Surrogate-model predictions

When Fm-3m NiSi2(111) on P-6m2 GaSe(0001) is calculated with surrogate r2SCAN+rVV10 (remark: this method failed a lab check: work of separation), the work of separation is 0.34 J/m².
We ran surrogate r2SCAN+rVV10 on I4/mmm TiAl3(101) on Pbcm PbO(100) (remark: this method failed a lab check: work of separation) and found that its work of separation is 0.83 J/m².
We ran surrogate r2SCAN+rVV10 on Cmcm ZrSi(010) on C2/m NbSb2(20-1) and found that its work of separation is 1.67 J/m².
We ran surrogate r2SCAN+rVV10 on Pm-3m ZrRh3(110) on Ia-3 La2O3(110) (remark: this method failed a lab check: work of separation) and found that its work of separation is 2.27 J/m².
We ran surrogate r2SCAN+rVV10 on Fm-3m Al(111) on P42/mnm CrO2(100) and found that its work of separation is 2.53 J/m².
When Fddd Ag2SO4(011) on Cmc21 BaZnF4(010) is calculated with surrogate r2SCAN+rVV10, the work of separation is 0.66 J/m².
When Cmcm YGe(010) on I4/mmm Sm2O2Te(103) is calculated with surrogate r2SCAN+rVV10 (remark: this method failed a lab check: work of separation), the work of separation is 1.33 J/m².
We ran surrogate r2SCAN+rVV10 on the W(110)/LaGaO3(120) interface (remark: this method failed a lab check: a work of adhesion's change between two substrates) and found that its work of separation is 2.06 J/m².
When Fm-3m Al(100) on R-3c Zr3O(10-11) is calculated with surrogate r2SCAN+rVV10, the work of separation is 2.92 J/m².
We ran surrogate r2SCAN+rVV10 on P-6m2 MoP(0001) on Fm-3m NiSi2(110) and found that its work of separation is 4.35 J/m².
We ran surrogate r2SCAN+rVV10 on Cmc21 Bi2SiO5(100) on F-43m AlP(100) and found that its work of separation is 2.92 J/m².
When Pm-3m LaMg(100) on P63/mcm Hf5Al3N(10-10) is calculated with surrogate r2SCAN+rVV10, the work of separation is 2.29 J/m².
When the Sn(100)/Ti-terminated Ti3AlC2(0001) interface is calculated with surrogate r2SCAN+rVV10 (remark: this method has passed no lab check, and failed one on pairs that react), the work of separation is 3.28 J/m².
We ran surrogate r2SCAN+rVV10 on Pbcn Mo2C(010) on R-3c Ni3C(10-14) and found that its work of separation is 4.92 J/m².
When Ru(0001) on SnO2(101) (rutile structure) is calculated with surrogate r2SCAN+rVV10 (remark: this method failed a lab check: a work of adhesion's change between two substrates), the work of separation is 2.51 J/m².
We ran surrogate r2SCAN+rVV10 on P4/nmm BiOBr(001) on I41/amd In2S3(001) and found that its work of separation is 0.32 J/m².
We ran surrogate r2SCAN+rVV10 on Pm-3m LiTl(111) on R-3c AlF3(10-11) (remark: this method failed a lab check: work of separation) and found that its work of separation is 1.09 J/m².
When the TiAl(101)/KCl(110) interface is calculated with surrogate r2SCAN+rVV10 (remark: this method failed a lab check: a work of adhesion's change between two substrates), the work of separation is 0.56 J/m².
We ran surrogate r2SCAN+rVV10 on the Pb(111)/LaAlO3(10−10) interface (remark: this method failed a lab check: a work of adhesion's change between two substrates) and found that its work of separation is 0.49 J/m².
We ran surrogate r2SCAN+rVV10 on Fm-3m TiC(100) on P42/mnm NiF2(110) (remark: this method failed a lab check: work of separation) and found that its work of separation is 1.18 J/m².
When the Ca(111)/NiGe(111) interface is calculated with surrogate r2SCAN+rVV10 (remark: this method has passed no lab check, and failed one on pairs that react), the work of separation is 2.26 J/m².
We ran surrogate r2SCAN+rVV10 on I4/mcm Nb5Si3(101) on Fm-3m KCl(110) (remark: this method failed a lab check: work of separation) and found that its work of separation is 0.73 J/m².
When I4/mmm TiAl3(101) on Pm-3m RuAl(111) is calculated with surrogate r2SCAN+rVV10, the work of separation is 5.81 J/m².
We ran surrogate r2SCAN+rVV10 on Pt(111) on ZnWO4(010) (wolframite structure) (remark: this method failed a lab check: a work of adhesion's change between two substrates) and found that its work of separation is 0.82 J/m².